crystal, symmetry, case, method, remark, result
amorphous Al59N19H22 at 2.172 g/cm³, -, -, ML-r2SCAN+rVV10, a learned potential made the glass, Young's modulus 114 GPa
GaSb (001)/CaBi2 interface, -, -, ML-r2SCAN, -, areal energy density of the interface -0.21 J/m²
InAlP (In content 68.75%)/InGaAs (In content 31.25%) interface (substrate: GaAs0.0625Sb0.9375(001)), -, -, ML-HSE06+SOC, this method failed a lab check, valence band offset ΔE_v (positive if lower in In0.3125Ga0.6875As) -0.51 eV
Cu(111) on MgF2(100) (rutile structure), -, -, ML-r2SCAN+rVV10, this method failed a lab check, W_sep 0.34 J/m²
MnRh2O6, P42/mnm, -, ML-r2SCAN+U, -, estimated bandgap 0.00 eV
hexagonal Zr (10-10) on a tetragonal Zr3GeO8 (001) substrate, -, -, ML-r2SCAN+rVV10 with HSE06 band edges, this method failed a lab check, n-type barrier height 1.19 eV
Os2N7, "Pbam, No. 55", "neutral vacancy on the nitrogen sublattice, N-rich", ML-r2SCAN, -, formation enthalpy 0.25 eV
In2WO5(O2), "P21/c, No. 14", -, ML-r2SCAN, without LO-TO splitting, highest Γ-point phonon frequency 955 cm-1